Properties predicted by machine learning:

We ran ML-r2SCAN+rVV10 with HSE06 band edges on BaZnF4(110) on top of hexagonal CuAlO2(10-10) and found that its valence band discontinuity ΔE_v (positive if higher in BaZnF4) is -3.60 eV.
We ran ML-r2SCAN+rVV10 with HSE06 band edges on CuBr(100) on top of HfSiO4(100) and found that its valence band discontinuity ΔE_v (positive if higher in CuBr) is 3.88 eV.
When Pa-3 PtP2(100) on Fdd2 Sr3As4(110) is calculated with ML-r2SCAN+rVV10 with HSE06 band edges, the valence band discontinuity ΔE_v (positive if higher in PtP2) is -0.19 eV.
When Fm-3m SrS(100) on Cmcm CaSO4(100) is calculated with ML-r2SCAN+rVV10 with HSE06 band edges, the valence band discontinuity ΔE_v (positive if higher in SrS) is 3.33 eV.